This document contains no calculations or measurements, only machine-learned estimates of what each named method would give. Some random noise has been added.

For reference, the surrogate HSE06 neutral-state binding energy for a single Bi atom replacing Sr immediately neighbouring the Cr_Sr substitutional defect in tetragonal SrTiO3 is about 0.54 eV.
With exchange and correlation described by surrogate HSE06, the defect-defect binding energy for an interstitial Ag atom trapped at a vacancy on the O sublattice in zircon, ZrSiO4 (remark: all defects neutral) is 3.36 eV.
Here the neutral-state binding energy for interstitial Ti immediately neighbouring one Ge atom in place of a host Si atom in 3C-SiC is given by surrogate HSE06 as 0.6 eV.
With exchange and correlation described by surrogate HSE06, the pairing energy (isolated neutral defects minus neutral pair, positive if bound) for Au at a site normally held by Y in the first coordination shell of the Sc_i defect in Y2O3 is 7.3 eV.
Within the surrogate HSE06 approximation, the complex binding energy (sum of the two neutral formation energies minus that of the neutral pair) for a defect pair in Y2O3 (Ia-3) with the Y vacancy next to Sn substituting for Y takes the value 4.1 eV.
Turning to SiC (F-43m) with the Pt_Si substitutional defect sitting right next to the Te-on-C substitution, the surrogate HSE06 neutral binding energy (referenced to the two isolated neutral defects, positive if pairing is favoured) amounts to 3.2 eV.
The pair stabilization energy (energy saved by combining two neutral defects into a neutral complex) for N on the Te sublattice and a single Pd interstitial on neighbouring sites in zinc-blende CdTe, according to surrogate HSE06, is 1.2 eV.
Density functional theory with surrogate HSE06 puts the binding energy for Cu at a site normally held by In with Sb substituting for In as its nearest neighbour in bixbyite In2O3 (remark: all defects neutral) at 2.7 eV.
This section concerns the Ta-on-Ti substitution with Na at an interstitial site as its nearest neighbour in anatase TiO2, whose neutral binding energy (referenced to the two isolated neutral defects, positive if pairing is favoured) in surrogate HSE06 is 0.5 eV.
With surrogate HSE06, the neutral-pair binding energy (positive when the pair is more stable than its separate neutral parts) for a pair of adjacent defects in bulk 2H-WS2 comprising Te occupying one S site and the C interstitial is -0.72 eV.
Applied to a complex of a single Si vacancy and Sn occupying one Zr site at nearest-neighbour separation in zircon, ZrSiO4, surrogate HSE06 gives the pair binding energy (energy of the isolated neutral defects minus that of the neutral pair) as about 0.33 eV.
Density functional theory with surrogate HSE06 puts the neutral binding energy (referenced to the two isolated neutral defects, positive if pairing is favoured) for P on the O sublattice and Co at a site normally held by Y on neighbouring sites in bixbyite Y2O3 at about 2.6 eV.
Using surrogate HSE06, we find that the defect-pair binding energy (all species neutral, positive for attraction) for the Na adatom and a single Mg atom replacing Te on neighbouring sites in monolayer MoTe2 is 1.16 eV.
Within the surrogate HSE06 approximation, the neutral binding energy (referenced to the two isolated neutral defects, positive if pairing is favoured) for the first-neighbour pair formed by the Sb_O substitutional defect and one Pd atom in an interstitial position in In2O3 takes the value about 2.5 eV.
Note on the Nb_Zr substitutional defect and As occupying one Zr site on neighbouring sites in zircon, ZrSiO4: binding energy (neutral pair relative to its separate neutral parts, positive if bound) with surrogate HSE06 is 2.2 eV.
The association energy (energy released on pairing, with all species neutral) for interstitial F with Br on the O sublattice as its nearest neighbour in Sc2O3 (Ia-3), according to surrogate HSE06, is 3.62 eV.
Estimated pair binding energy for one Ag atom in an interstitial position in the first coordination shell of Ta substituting for Ga in InGaAs2 (remark: all defects neutral) (surrogate HSE06): about 0.6 eV.
